Estimated by a model fitted to DFT

monoclinic ZrO2 (P21/c), Ba on Zr's site next to Ga on O's site / ML-predicted HSE06 / binding energy of the complex for Fermi level at the host's own trapped hole's level (> 0 is attractive): 1.05 eV